# Estimates from a network trained on simulations (not calculations)

* trigonal Cs3MgSn2At9 (space group P-3m1, no. 164): ML-r2SCAN+rVV10 average electron effective mass 0.230 m_0
* tetragonal TlNaIn2Br8 (space group I4/mmm, no. 139): ML-r2SCAN+rVV10 average electron effective mass 0.76 m_0
* monoclinic InSi4P (space group C2/m, no. 12): ML-HSE06 with spin-orbit coupling where it matters, over all directions average electron effective mass 0.32 m_0
* Li5GdW2ClO9 (space group P-1): ML-DFT-r2SCAN average electron effective mass 5.5 m_0
* monoclinic Sc4O3(BiO3)2 (space group C2/m, no. 12): ML-DFT-r2SCAN average electron effective mass 0.92 m_0
* UTeSeBrF (space group Cc): ML-r2SCAN+rVV10 average electron effective mass 4.7 m_0
* La(H2AsO4)2·4H2O (space group P-1): ML-r2SCAN+U+rVV10 average electron effective mass 1.36 m_0
* rhombohedral K6TeO6 (space group R-3, no. 148): ML-DFT-r2SCAN average electron effective mass 0.49 m_0
* trigonal Cs6K12CeCd6Te3P9 (space group P3m1, no. 156): ML-DFT-r2SCAN average electron effective mass 0.53 m_0
* rhombohedral Na2Ho3OF9 (space group R-3m, no. 166): ML-DFT-r2SCAN average electron effective mass 0.60 m_0
* Cs2B2S3O10 (space group Pnma): ML-DFT-r2SCAN average electron effective mass 6.7 m_0
* tetragonal Li2La2O2TeSe (space group P4mm, no. 99): ML-DFT-r2SCAN average electron effective mass 0.73 m_0
* monoclinic SnGe2S6 (space group C2/c, no. 15): ML-r2SCAN+rVV10 average electron effective mass 0.62 m_0
* orthorhombic Ba3Ca3Ge2NF (space group Pca21, no. 29): ML-r2SCAN+rVV10 average electron effective mass 0.246 m_0
* triclinic ordered Ba0.4Sr0.6LaAgTe3 (space group P1, no. 1): ML-r2SCAN+rVV10 average electron effective mass 0.73 m_0
* rhombohedral PbTi3(P2O7)4 (space group R3, no. 146): ML-r2SCAN+U average electron effective mass 13.9 m_0